Calculated results with some random noise added

crystal	symmetry	case	theory	remark	result
BN	F-43m	Mn migration by the interstitial mechanism, zinc-blende, charge +2, unpaired electrons: 1	approximate DFT-r2SCAN	If the spin changes on the way, to 3 unpaired electrons, the barrier in r2SCAN could be as low as 2.72 eV; If the spin changes on the way, to 3 unpaired electrons, the barrier in HSE06 could be as low as 2.59 eV	E_mig for 3D diffusion 2.96 eV
rhombohedral lanthanum aluminium oxide	-	migration of the Fe interstitial, 3+ charge state, unpaired electrons: 3	approximate DFT-HSE06	-	barrier to migration in the [1 2 1̄] direction 1.82 eV
θ-aluminum(III) oxide	-	migration of the H interstitial, 1+ charge state	approximate DFT-r2SCAN	-	barrier to migration in the [0 1 0] direction 0.7 eV
zinc-blende ZnS	-	migration of the As interstitial, 1+ charge state	approximate DFT-HSE06	-	E_mig for 3D diffusion 0.22 eV